compound	symmetry	functional	bulk modulus [GPa]
Ba3Mg3PtNb2	P-62m	ML-r²SCAN	33.7
Pt3 Se1 Tl6	C2/m	ML-r2SCAN+rVV10	43.2
Nb2MoTe2Se4	R3m	ML-r2SCAN+rVV10	43.9
CeAu4Zn2	I4/mmm	ML-r²SCAN	113
Ge1 Mg8 P2 Sb1 V6	P3	ML-r²SCAN	78
Co2 Fe5 Ge2 Si2	I4/mmm	ML-r²SCAN	174
La1 P7	Fm-3m	ML-r2SCAN+rVV10	70
Li2Cu5Pd2O8	P4/mbm	ML-r2SCAN+U	138
Mo2SnC	P63/mmc	ML-r²SCAN	183
Ge3 In3 N22 V9	I-42d	ML-r²SCAN	173
Cl3 Cs1 Mg1	Pm-3m	ML-r2SCAN+rVV10	38.1
Hf1 Mg4 O9 Sr1 Ti1	P-1	ML-r2SCAN+rVV10	125